## Cu1 Ge1 Pd1 (space group C2/m, monoclinic)
ML-r2SCAN results
Re(ε) at 633 nm: -7.5

## Au4 Cd3 Si1 (space group I4/mmm, tetragonal)
ML-r2SCAN results
Re(ε) at 633 nm: -21.6